ML-r²SCAN+rVV10 predicts that the Pb(111)–rock salt-structured NaF(110) interface (remark: this method failed a lab check) has a work of separation of 0.34 J/m².
ML-DFT-r2SCAN predicts that cubic HgLa2S4 (Fd-3m) (temperature: 300) has a mean lattice thermal conductivity with one isotope of each element at 300 K by the Boltzmann equation in r2SCAN of 1.37 W/(m K).
an ML model of an optimally tuned hybrid with spin-orbit coupling predicts that monoclinic AuCr17S36Sb6 (Pm) has a predicted band gap of 0.86 eV.
ML-RPBE predicts that the (131) surface of Pd4PtIn (Cmmm) has an adsorption energy of N by RPBE of 0.81 eV.
ML-DFT-r2SCAN gives monoclinic AcCl2F (P2_1/m) a mean electron mass of 0.94 electron masses.
ML-r²SCAN+rVV10 with HSE06 band edges predicts that Sn(100) on CaF2(110) (fluorite structure) has an electron barrier of 4.35 eV.
ML-DFT-r2SCAN predicts that the (001) surface of Dy2Rh3P5 (C2/c) has an adsorption energy of CO by r2SCAN of -1.24 eV.
ML-r²SCAN+rVV10 predicts that ZnAlPSe (P3m1) has a hole mass of 0.70 m_e.
ML-r²SCAN+rVV10 gives tetragonal Ta2B(101)/orthorhombic Ca2SiO4(100) (remark: this method failed a lab check) a work of separation of 1.63 J/m².
ML-r²SCAN+rVV10 with HSE06 band edges gives the cubic HfC(100)/hexagonal K3Bi(0001) interface (remark: this method failed a lab check) an electron barrier of 0.11 eV.
ML-r²SCAN+rVV10 with HSE06 band edges gives the Ni(110)/single-layer arsenene contact (remark: this method failed a lab check) an electron barrier of 0.96 eV.
ML-DFT-r2SCAN gives ilmenite-type silver bismuthate a shear modulus of 16.2 GPa.
ML-DFT-r2SCAN gives Co0.61B0.34Cr0.05 glass (remark: a learned potential made the glass) a formation energy of -0.02 eV/atom.
ML-r²SCAN+rVV10 predicts that triclinic UC10O2N2H10Br4 (P-1) has a predicted band gap of 2.04 eV.
ML-DFT-r2SCAN predicts that orthorhombic CFe3Ge(311) surface (Cmcm) has a surface energy of 1.40 J/m².
ML-DFT-HSE06 gives orthorhombic AlNa2O3Rb (Pnma) a predicted band gap of 4.69 eV.